Compound; Method; Remark; n-type Schottky barrier height [eV]
monolayer ZrS3 on Sn(100); ML-r2SCAN+rVV10 with HSE06 band edges; this method failed a lab check; 0.11
TiTe₂–1L-GaSe interface; ML-r2SCAN+rVV10 with HSE06 band edges; this method failed a lab check; 1.58
AuIn₂(111)–1L-WSSe (Se side down) interface; ML-r2SCAN+rVV10 with HSE06 band edges; this method failed a lab check; 0.87
monolayer phosphorene on PdBi2; ML-r2SCAN+rVV10 with HSE06 band edges; this method failed a lab check; 0.33
monolayer WSi2N4 on Au(110); ML-r2SCAN+rVV10 with HSE06 band edges; this method failed a lab check; 1.26
RhTe₂–1L-HfS₂ interface; ML-r2SCAN+rVV10 with HSE06 band edges; this method failed a lab check; 0.33
NbS₂–1L-GaTe interface; ML-r2SCAN+rVV10 with HSE06 band edges; this method failed a lab check; 1.80
Ag(110)–1L-SnSe₂ interface; ML-r2SCAN+rVV10 with HSE06 band edges; this method failed a lab check; 0.02
monolayer SnSe on TaSe2; ML-r2SCAN+rVV10 with HSE06 band edges; this method failed a lab check; 1.57
HfSiS–1L-PtSe₂ interface; ML-r2SCAN+rVV10 with HSE06 band edges; this method failed a lab check; 0.76
AuAl₂(111)–1L-MoS₂ interface; ML-r2SCAN+rVV10 with HSE06 band edges; this method failed a lab check; 0.49
TiSe₂–1L-SnSe₂ interface; ML-r2SCAN+rVV10 with HSE06 band edges; this method failed a lab check; 0.40